README: all listed values are machine-learned estimates of what the stated method would give and should not be cited as calculations or measurements. Some random noise has been added.

Evaluating the binding energy (positive if they attract) (between neutral defects) for the gold–germanium complex (Au$_{i}$–Ge$_{Ti}$) in tetragonal SrTiO$_3$ with ML-hybrid DFT (HSE06) gives 0.58 eV.
For the zinc–manganese complex (Zn_i–Mn_Ge) in diamond-cubic Ge, the pairing energy (neutral defects, isolated defects minus complex) expected from ML-hybrid DFT (HSE06) is 2.1 eV.
ML-hybrid DFT (HSE06) E_bind (neutral defects, > 0 is attractive) for Bi on S's site next to Ta on Mo's site in 2H-MoS2 (P63/mmc): about 0.2 eV.
Entry for Mg occupying one Ge site where PdIn (CsCl type) meets Ge(001) (remark: an idealized interface): ML-DFT (r2SCAN) segregation energy (negative when the best interface site is more stable than a site inside the semiconductor) = -2.21 eV.
For one Bi atom in place of a host Si atom at the interface that SiGe(110) forms with VGe2 (remark: an idealized interface), the interfacial segregation energy (energy at the preferred interface site, taking the semiconductor interior as zero) expected from ML-DFT (r2SCAN) is about -1.64 eV.
As for interstitial Fe next to interstitial Na in rutile TiO2 (P42/mnm), the complex binding energy (neutral defects, energy cost of separating the pair) with ML-hybrid DFT (HSE06) comes out at 0.3 eV.
